ML estimates for known or invented materials:

According to ML-r²SCAN, Ta2O5 (021) [Cmcm] has a γ_surf of 0.71 J/m^2. According to ML-r²SCAN, BaSrAs (10-1) [P21/m] has a γ_surf of 0.32 J/m^2. At the ML-r²SCAN level, Ta2Nb4RhAl (111) [Pmmm] shows a γ_surf of 2.54 J/m^2. At the ML-r²SCAN+U level, AuPa(PO4)2 (010) [C2/m] shows a γ_surf of 0.54 J/m^2. According to ML-r²SCAN+rVV10, BaCa2HfZr2Sb6 (10-11) [R-3m] has a γ_surf of 0.85 J/m^2. At the ML-r²SCAN level, Cs4Gd4Ta7ReO28 (11-1) [Cm] shows a γ_surf of 0.81 J/m^2. According to ML-r²SCAN, Ca2Pt8Ge (031) [Amm2] has a γ_surf of 1.48 J/m^2. At the ML-r²SCAN level, AlSi2P (001) [I-42d] shows a γ_surf of 1.25 J/m^2.